MgSe$_{3}$ (P$\bar{4}$2$_{1}$m) — ML-estimated thermal conductivity: 2.3 W/(m K)
Sb$_{1.34}$Bi$_{0.66}$S$_{3}$ (Pnma) — ML-estimated thermal conductivity: 0.48 W/(m K)
MgPdN$_{2}$ — ML-estimated thermal conductivity: 33 W/(m K)
Al2Hg2O7 — ML-estimated thermal conductivity: 7.6 W/(m K)
Cu$_{0.21}$Mn$_{0.79}$SeO$_{3}$ — ML-estimated thermal conductivity: 1.3 W/(m K)
LiTb$_{2}$GaO$_{5}$ — ML-estimated thermal conductivity: 3.4 W/(m K)
NbCrAs — ML-estimated thermal conductivity: 6.0 W/(m K)
Nb$_{0.7}$Ti$_{0.3}$CoSb — ML-estimated thermal conductivity: 7.2 W/(m K)